# Output of a DFT surrogate

Ca2MgAu6 [P-3m1] by ML-r2SCAN → net magnetization 0.000 μB/atom
Pt3AgC (platinum silver carbide) [I4/mcm] by ML-r2SCAN → largest principal plasma frequency 4.95 eV
AgGdSeS [R3m] by ML-r2SCAN+rVV10 → effective mass of conduction electrons within the a–b plane 1.22 m_e
AgCrSnSe4 (silver chromium tin selenide) [Imma], selenium self-interstitial by ML-HSE06 (remark: further charges may be stable) → (0/1+) CTL below the CBM 0.37 eV